# Machine-learning estimates for known or invented materials (not calculations)

Within an ML model of a dielectric-dependent hybrid + spin-orbit coupling, β-AlGaO3/β-Al1.5Ga0.5O3 on β-Al0.75In0.25GaO3(−201) (remark: this method failed a lab check) is found to have a conduction band offset (β-Al1.5Ga0.5O3 relative to β-AlGaO3) of 0.37 eV.